Neural-network predictions for possibly hypothetical materials (not simulated directly)

Crystal; Space group; System; Theory; Result
TiCrSr4O8; C2/m; T = 300 K; ML-r2SCAN+U; phonon thermal conductivity of the isotopically pure crystal 5.1 W/m·K
CuBaGe2O6; I4_1/acd; T = 300 K; ML-r2SCAN; phonon thermal conductivity of the isotopically pure crystal 1.78 W/m·K
Al7LaI8O8; Pnma; T = 300 K; ML-r2SCAN; phonon thermal conductivity of the isotopically pure crystal 1.08 W/m·K
Ga4Sc2Ba3O12; C2; -; ML-r2SCAN; average lattice thermal conductivity κ_L at 300 K without isotope scattering (Boltzmann transport equation, r2SCAN) 2.59 W/m·K